# Estimates from a network trained on simulations for real and hypothetical materials

With ML-DFT-r2SCAN, we obtain for trigonal ZnTiTeO6 [P312] an optical dielectric constant calculated with r2SCAN of 4.63.
With ML-DFT-HSE06, we obtain for hexagonal Be5TiN4 [P63/mmc] an ε_inf of 6.50.
Calculations on rhombohedral PGeTe3 [R-3] with ML-HSE06, on the structure from r2SCAN+rVV10 yield a high-frequency dielectric constant (HSE06) of 14.7.
With ML-DFT-HSE06, we obtain for orthorhombic SrZn2SiH10 [Imma] an ε_inf of 3.65.
Calculations on La4Ti3O12 [P21/c] with ML-DFT-r2SCAN yield an optical dielectric constant calculated with r2SCAN of 5.10.
With ML-DFT-HSE06, we obtain for K3Li(SO4)2 [Fdd2] an ε_inf of 2.23.
Calculations on tetragonal Fe5Hg4O8F6 [P4/nmm] with ML-DFT-HSE06 yield an ε_inf of 4.65.
With ML-DFT-r2SCAN, we obtain for tetragonal Eu2H6CS2NO14 [P41] an ε_inf of 3.20.
With ML-PBEsol+U, we obtain for rhombohedral Pt15Sc16WO56 [R-3m] an ε_inf of 7.44.
With ML-DFT-r2SCAN, we obtain for monoclinic Ba2BiSbO6 an ε_inf of 4.90.
With ML-r2SCAN0, we obtain for NaSrP [P-62m] an ε_inf of 6.19.
With ML-DFT-r2SCAN, we obtain for trigonal Al6C5 [P-3m1] an ε_inf of 7.89.
Calculations on palmierite-type Sr3V2O8 with ML-DFT-r2SCAN yield an optical dielectric constant calculated with r2SCAN of 3.61.
With ML-DFT-r2SCAN, we obtain for rhombohedral Na2Mg3Br8 [R-3m] an optical dielectric constant calculated with r2SCAN of 2.91.
Calculations on Ca23CdZr4O32 [Cmmm] with ML-DFT-r2SCAN yield an optical dielectric constant calculated with r2SCAN of 3.51.
With ML-DFT-r2SCAN, we obtain for triclinic Cs3La7Th4Si3O26 [P-1] an optical dielectric constant calculated with r2SCAN of 3.66.
Calculations on trigonal Cr3O8 [P-3] with ML-DFT-HSE06 yield an ε_inf of 4.46.
With ML-r2SCAN and r2SCAN+rVV10, we obtain for orthorhombic Re2GePd2O13 [Pnnm] an ε_inf of 6.04.
Calculations on trigonal Na3Li2Sc5Pb5F30 [P-31c] with ML-DFT-r2SCAN yield an optical dielectric constant calculated with r2SCAN of 2.53.
Calculations on orthorhombic Zn2GaAsS2 [Cmc21] with ML-DFT-HSE06 yield an ε_inf of 6.57.
With ML-DFT-r2SCAN, we obtain for TcSnC2O8 [I213] an optical dielectric constant calculated with r2SCAN of 3.62.
Calculations on orthorhombic BaTlO2I [Cmcm] with ML-DFT-r2SCAN yield an ε_inf of 4.26.
Calculations on monoclinic Ag4GeAs2S6 [P21/c] with ML-DFT-HSE06 yield an ε_inf of 7.11.
Calculations on triclinic SrCo2GeN2O2 [P1] with ML-DFT-r2SCAN yield an ε_inf of 6.28.